# ML estimates for real and hypothetical materials (not calculations)

Task: estimate the ML-r2SCAN+rVV10 with HSE06 band edges result for Pm-3m VRh3(111) on P63mc BeO(10-10) (remark: this method failed a lab check).
Answer: electron Schottky barrier 5.17 eV

Task: estimate the ML model of a dielectric-dependent hybrid with spin–orbit coupling result for the SrTiO3/BiAl0.25Sc0.75O3 heterojunction, coherently strained to (001)-oriented SrHf0.25Ti0.75O3 (remark: this method failed a lab check).
Answer: CBM of BiAl0.25Sc0.75O3 relative to SrTiO3 0.62 eV

Q: What does ML-r2SCAN on a learned potential's paths give for interstitial zinc (Zn(i)) diffusion in ordered ZnGe0.5Si0.5As2 (No. 82) (ion charge: 2, path: the easiest)?
A: The migration barrier is 0.44 eV.

Task: estimate the ML-HSE06 result for Al2AmGdO6 (No. 138).
Answer: estimated electronic band gap 2.99 eV

Q: What does ML-r2SCAN give for C4CoHf3 (No. 12)?
A: The shear modulus is 175 GPa.

Q: What does ML-r2SCAN give for the (11-22) Ge6O surface (No. 163)?
A: The surface formation energy is 0.99 J/m^2.

Q: What does an ML model of a dielectric-dependent hybrid with spin–orbit coupling give for PbHf0.5Ge0.5O3/K0.5Ag0.5NbO3 on SrTiO3(001) (remark: this method failed a lab check)?
A: The CBM of K0.5Ag0.5NbO3 relative to PbHf0.5Ge0.5O3 is -0.97 eV.

Q: What does ML-HSE06 give for the (100) surface of CaSiO3 (P212121) (from the bulk band edges)?
A: The IP is 7.48 eV.

Q: What does ML-r2SCAN give for Ca3MgN3P3 (No. 42)?
A: The static relative permittivity is 14.0.

Q: What does ML-r2SCAN+rVV10 give for Si31H69 glass (ρ = 2.067 g/cm³) (remark: a learned potential made the glass)?
A: The Young's modulus (Y) is 72 GPa.

Task: estimate the ML-r2SCAN result for the (101) C3N4Zr8 surface (No. 139).
Answer: surface formation energy 2.07 J/m^2

Task: estimate the ML-optB86b-vdW result for At2Re2Te (No. 194).
Answer: estimated electronic band gap 0.38 eV

Q: What does ML-r2SCAN give for the (01-12) HfN2Ti2 surface (No. 164)?
A: The surface formation energy is 1.91 J/m^2.

Q: What does an ML model of a dielectric-dependent hybrid with spin–orbit coupling give for the K0.5Ag0.5NbO3/SrSnO3 heterojunction, coherently strained to (001)-oriented SrTiO3 (remark: this method failed a lab check)?
A: The CBM of SrSnO3 relative to K0.5Ag0.5NbO3 is 0.99 eV.

Q: What does ML-r2SCAN with HSE06 band edges give for a film of Hf on O-terminated diamond(110) (remark: this method failed a lab check)?
A: The electron Schottky barrier is 3.15 eV.

Q: What does ML-r2SCAN+rVV10 with HSE06 band edges give for the interface between TiN(001) and HfO2(001) (baddeleyite structure)?
A: The electron Schottky barrier is 1.23 eV.